# Values estimated by a neural network for materials that may not exist (not calculations)

We ran an ML model of the study of adsorption in HSE06+D4 (starting from r²SCAN's structures) on the (10-10) surface of La2RhGa6 (P-3m1) and found that its E_ads(H) from HSE06+D4 is -0.38 eV. When the (112) face of Pt1 Zn3 (I4/mmm) is calculated with ML-r²SCAN, the ΔE_F* (r2SCAN) is -0.70 eV. We ran an ML model of the study of adsorption in HSE06+D4 (starting from r²SCAN's structures) on the (102) surface of TaTiGe (P4/nmm) and found that its E_ads(O) from HSE06+D4 is -3.08 eV. We ran ML-RPBE on the (102) surface of NaGeTaO5 (Pnma) and found that its E_ads of NH3 (RPBE) is -1.04 eV. When the (010) surface of ScTaO4 (P2/c) is calculated with an ML model of the study of adsorption in HSE06+D4 (starting from r²SCAN's structures), the adsorption energy E_ads of OH calculated using HSE06 with the D4 dispersion correction is 2.03 eV. We ran ML-r²SCAN on the (001) face of Co2 O2 Zr1 (I4/mmm) and found that its CO adsorption energy using the regularized-restored SCAN (r²SCAN) functional is -1.06 eV. We ran an ML model of the study of adsorption in HSE06+D4 (starting from r²SCAN's structures) on the (11-21) face of Hf2 Ti1 Zr3 (P-6m2) and found that its adsorption energy E_ads of CO calculated using HSE06 with the D4 dispersion correction is -3.88 eV. When the (101) face of Fe1 Ge1 Ta1 (Pnma) is calculated with ML-r²SCAN, the OOH adsorption energy using the regularized-restored SCAN (r²SCAN) functional is 1.92 eV. We ran ML-RPBE on the (114) face of La3 Pb8 (Immm) and found that its E_ads(N) from RPBE is 0.00 eV. We ran ML-RPBE on the (001) surface of Ru7IrO16 (Immm) and found that its E_ads(Cl) from RPBE is -0.37 eV. We ran ML-r²SCAN on the (001) face of Ga1 Mo4 P2 Rh1 (P2/m) and found that its ΔE_H* (r2SCAN) is -0.48 eV. We ran an ML model of the study of adsorption in HSE06 (starting from r²SCAN's structures) on the (51-2) face of Au4 Ga7 La3 (C2/m) and found that its H adsorption energy (HSE06) is -0.28 eV. When the (100) surface of Sr2Ir4GaSi3 (P-4m2) is calculated with ML-RPBE, the E_ads of HCOO (RPBE) is -2.39 eV. When the (11-20) surface of HoLuFe4Si2C2 (P3m1) is calculated with an ML model of the study of adsorption in HSE06 (starting from r²SCAN's structures), the Cl adsorption energy (HSE06) is -2.50 eV. We ran ML-RPBE on the (102) face of Mg26 O25 (Pmmm) and found that its E_ads(O) from RPBE is -1.51 eV. When the (130) face of Ag1 Sr1 Tb1 Te3 (Cmcm) is calculated with ML-RPBE, the E_ads(S) from RPBE is 0.11 eV. When the (010) face of Al1 Hf3 N1 (Cmcm) is calculated with ML-BEEF-vdW, on RPBE's structures, the BEEF-vdW hydrogen adsorption energy E_ads is -0.82 eV. When the (10-12) surface of Ta2Fe3Si (P63/mmc) is calculated with ML-r²SCAN, the ΔE_H* (r2SCAN) is -0.93 eV. We ran ML-r²SCAN on the (103) face of Bi1 Ti63 (Fmm2) and found that its HCOO adsorption energy using the regularized-restored SCAN (r²SCAN) functional is -3.88 eV. When the (210) face of O3 Te1 Y1 (Pnma) is calculated with an ML model of the study of adsorption in HSE06+D4 (starting from r²SCAN's structures), the E_ads(H) from HSE06+D4 is -0.14 eV. We ran ML-r²SCAN on the (100) surface of Ac3S4 (I-43d) and found that its ΔE_F* (r2SCAN) is -3.33 eV. We ran ML-RPBE on the (110) surface of MnCu8 (I4/mmm) and found that its E_ads(Cl) from RPBE is -1.13 eV. We ran ML-RPBE on the (211) face of Co6 Ni1 Y12 (Im-3) and found that its E_ads(H) from RPBE is -0.86 eV. We ran an ML model of the study of adsorption in HSE06 (starting from r²SCAN's structures) on the (001) surface of SrAl2ZrO6 (P-1) and found that its H adsorption energy (HSE06) is 1.98 eV.